Neural-network predictions for real and hypothetical materials (not simulated directly).

With ML-PBE0, we obtain for VTaCaO₆ (P3̄1m) an estimated least direct gap of 4.48 eV. With ML-r²SCAN, we obtain for MoWV₂C₃ (Amm2) a sunlight absorbed by an opaque piece of 41.4 %. Calculations on ScO2 (Immm) with ML-r²SCAN yield a hole Frohlich coupling of 2.86. Calculations on La8HfSc2Sn6 (Amm2) with ML-r²SCAN yield a lowest plasma frequency of 1.13 eV. Calculations on GaZn₂ScY₄ (R3̄m) with ML-r²SCAN yield a reflectance (450 nm) of 50.1 %. Calculations on Y₅AgO₈ (F4̄3m) with ML-HSE yield an estimated band gap with spin-orbit coupling of 3.78 eV. Calculations on ZnLi₂F₄ (Pnma) with ML-r²SCAN yield a highest phonon frequency of 589 cm-1. With ML-r²SCAN+rVV10 shifted to the HSE06 gap, we obtain for Ga₉In₂Al₃S₁₄ (C2/c) a birefringence at long wavelengths of 0.063. Calculations on AgYCaTe₃ (Cmcm) with ML-r²SCAN+SOC yield a conduction spin splitting of 0.0 meV. Calculations on Sn₄Au₃RhCa₂ (P4̄m2) with ML-r²SCAN yield an interband ε2 (0.5 eV) of 65. Calculations on amorphous Ta₁₅.₄P₇.₁Nb₃.₆Al₃.₆O₇₀.₄ with ML-r²SCAN with HSE06's shift (remark: a learned potential made the glass; this method failed a lab check) yield a refractive index at 633 nm of 1.895. Calculations on Pd₃Ru₂Zn (P2₁2₁2₁) with ML-r²SCAN+rVV10 yield a cohesive energy of 4.72 eV/atom. With ML-r²SCAN, we obtain for Zn₂ZrPuTe₂ (Amm2) a cohesive energy of 3.51 eV/atom. Calculations on the SrHf₄P₆O₂₄(101̄4) surface (R3̄) (from the bulk band edges) with ML-r²SCAN yield an electron affinity of 1.80 eV. Calculations on VC(001) covered by Cu₃Au(111) with ML-r²SCAN+rVV10 (remark: this method failed a lab check) yield a contact angle of 71 degrees. With ML-r²SCAN, we obtain for FeGa₁₅C₈N₃₂ (P1) a cohesive energy of 4.87 eV/atom. With ML-r²SCAN+rVV10, we obtain for YSnTe₃ (P2₁/m) an interband ε2 (1.25 eV) of 4.37. Calculations on Zn₆₈Y₄Si₃P (P3) with ML-r²SCAN yield a wavelength (dip in reflectance) of 635 nm. Calculations on CsRbCrGePdS₆ (P1̄) with ML-r²SCAN yield a mean sound speed of 1.78 km/s. With ML-r²SCAN, we obtain for SrBr₂F₈ (I422) an electron mass (along c) of 1.51 m_e. Calculations on Ir₅Co₅Mn₂ (Amm2) with ML-r²SCAN yield a permittivity at 633 nm (ε1) of -5.0. Calculations on MnNiTeO₆ (P4₂nm) with ML-r²SCAN+U yield a minimum lattice thermal conductivity of 1.89 W/(m K). With ML-r²SCAN, we obtain for Ga₃Y₂As₅O₂₀ (Pnma) a vibrational free energy (1000 K) of -195 meV/atom. With ML-r²SCAN, we obtain for Ga₈Zn₁₂Y₅B₂₀ (P4/nmm) a states at Fermi level of 0.136 per eV per atom. With ML-r²SCAN, we obtain for Hf₃GaMg₄N₈ (R3̄m) a formation energy with spin-orbit coupling of -1.33 eV/atom. Calculations on K2NbTe3 (Cmcm) with ML-r²SCAN+rVV10 shifted to the HSE06 gap yield a refractive index at 589 nm (along c) of 3.00. With ML-r²SCAN+rVV10, we obtain for Pd₃CoSe (P2₁) a formation energy with spin-orbit coupling of -0.10 eV/atom. Calculations on a neutral N vacancy in Ba2TaN3 (C2/c) with ML-r²SCAN yield a change of the net moment by a vacancy of 1.005 μB. With ML-r²SCAN, we obtain for In₂Pt₂Cu (C2/c) an interband ε2 (1.25 eV) of 25.4. With ML-r²SCAN+U, we obtain for VCl2F2 (P2/c) (at 300 K) a frequency below which heat is carried (50%) of 49.6 cm-1. With ML-r²SCAN, we obtain for Rh₂Hf (Pnma) an interband ε2 (0.75 eV) of 54. Calculations on W₃Ni₂Cr₈Mn₁₂N₁₀ (R3) with ML-r²SCAN yield a Young's modulus of 247 GPa.